Machine-learning estimates, not calculations

When Ti interstitial migration in 3C-SiC (F$\bar{4}$3m, No. 216) (neutral charge state) is calculated with ML-predicted r2SCAN, the migration barrier is 2.24 eV.
We ran ML-predicted r2SCAN on Ga migration by the interstitial mechanism in Al2O3 (C2/m) (θ-phase, charge -1) and found that its migration barrier is 0.46 eV.